# Learned estimates of DFT results for known or invented materials (not simulated directly)

ML-HSE06 with spin–orbit coupling run on Hg0.25Zn0.75Se0.625Te0.375/CdSe0.5S0.5 interface on a (001) Hg0.25Mg0.75Se substrate (remark: this method failed a lab check) finished: electron barrier from the first layer into the second = -0.27 eV
ML-r²SCAN+rVV10 with HSE06 band edges run on P21/m TaS3(10-1) on I4/mcm RbN3(100) (remark: this method failed a lab check) finished: electron barrier = 4.06 eV
ML-DFT (r2SCAN) run on Ca3Cu2Sb2P2Pb2 (space group P-3m1, No. 164) finished: bulk modulus = 53 GPa
ML-DFT (r2SCAN) run on GaN(10-10) contacted by Ta2Ni finished: interface energy = 1.17 J/m²
ML-DFT (r2SCAN) run on sodium fluoroborate (NaBF4) (space group Pnma, No. 62) finished: static dielectric constant = 5.05
ML-DFT (r2SCAN) run on La2AlSnGe (space group Iba2, No. 45) finished: plasma frequency = 3.02 eV
ML-r²SCAN with hybrid band edges run on a-Si0.9Ga0.1O1.67N0.19 on a SiGe3 substrate (remark: a learned potential made the glass; this method failed a lab check) finished: electron barrier = 3.41 eV
ML-r²SCAN+rVV10 run on Ba2Cu2ThS5 (space group C2/m) finished: bulk modulus = 59 GPa